Estimates, from a fitted model

# ML-estimated electrical resistivity [μΩ cm]; ML-estimated polycrystalline shear modulus [GPa]; ML-estimated fusion temperature [kelvins]
ZnRh$_{2}$Ni$_{2}$Dy: 28, 65, 1574
Al$_{9}$Ni$_{4}$La$_{11}$: 130, 24.8, 1155
Os$_{3}$LaB$_{2}$: 100, 107, 2493
LuPt2In: 29, 41.9, 1958
TiCr2CoC2: 73, 125, 1922
IrSn$_{2}$Er: 63, 42.5, 1771
Co$_{1.82}$Pt$_{0.18}$: 12, 85, 1688
EuCa [Fd-3m, no. 227]: 33, 8.6, 1083